ML-r2SCAN gives Sm10Ti4Mo3O32 (I-42m) an elastic modulus c12 of 105 GPa.
ML-r2SCAN predicts that YNiP (Pmc21) has a plasma frequency along the direction where it is highest of 1.8 eV.
ML-r2SCAN shifted to the HSE06 gap gives AgIn(SO4)2 (C2/m) a birefringence at a wavelength of 589 nm of 0.03.
ML-r2SCAN predicts that VCrIr2 (Pmm2) has an elastic modulus c66 of 130 GPa.
ML-r2SCAN+U predicts that Na4Tl4Fe3NiF24 (P-1) has a bulk modulus −V(∂P/∂V) of 46 GPa.
ML-r2SCAN+U predicts that Ca2NiMgO6 (P312) has a d ln M/d ln V of 0.8.
ML-r2SCAN gives LaMn3CuPbAu (P4/nmm) an optical absorption per unit volume of a small spherical particle in water between 400 and 700 nm of 17 μm²/μm³.
ML-r2SCAN predicts that GeTaO4 (Fmm2) has a largest longitudinal piezoelectric charge coefficient of 7 pC/N.